These calculated values have been blurred a little, so none is exact.

Estimated segregation energy from the bulk for S in a void on the film side of the a-Ti0.50Si0.50/Si interface (sample 1, site 2, coordinated by 1 Ti and 4 Si) (approximate r2SCAN (VASP, relaxed)): -2.61 eV.
If you need the segregation energy from the bulk for As for Si in plane 4 (site 4, with 4 Si as neighbours) at a contact of amorphous Ti0.50Si0.50 on Si, sample 26, approximate HSE06 (VASP, unrelaxed, k points: 2) gives about -0.07 eV.
In this work, the segregation energy from the bulk for Si-site Se at the junction of amorphous Ti0.33Si0.67 with Si (sample no. 1, layer 1, site no. 1, local environment: 2 Ti, 3 Si) at the approximate r2SCAN (VASP, relaxed) level is about -1.37 eV.
Property: segregation energy from the bulk; system: Ga for Si in plane 1 (site 1, with 2 Ge and 2 Si as neighbours) at a contact of amorphous Ti0.50(Si,Ge)0.50 on Si0.5Ge0.5, sample 13; approximate r2SCAN (Ansatz, on VASP's structure, k points: 4) value: about -0.3 eV.
Our approximate r2SCAN (VASP, unrelaxed) estimate of the segregation energy from the bulk for Ga for Ge in plane 3 (site 3, with 2 Ge and 2 Si as neighbours) at a contact of amorphous Ti0.50(Si,Ge)0.50 on Si0.5Ge0.5, sample 10 is -0.5 eV.
